Machine-learning estimates, not calculations

TaRu(101) (P4/mmm) deposited on MnAs(10-10) (P63/mmc)
functional: estimated r²SCAN+rVV10
work of separation: 2.8 J/m²

Mo2GaC(0001) (P63/mmc) deposited on Tm(0001) (P63/mmc)
functional: estimated r²SCAN+rVV10
work of separation: 4 J/m²

Cu2SnTe3(101) (Imm2) deposited on RbN3(100) (I4/mcm)
functional: estimated r²SCAN+rVV10
remark: this method failed a lab check: work of separation
work of separation: 0.3 J/m²

Pnma Ru4Si3(001) on P-3m1 TiTe2(0001)
functional: estimated r²SCAN+rVV10
work of separation: 1.1 J/m²